Within ML-DFT (r2SCAN), Au2 Te7 Zr3 (No. 166) is found to have a Drude plasma energy (maximum over directions) of 1.45 eV.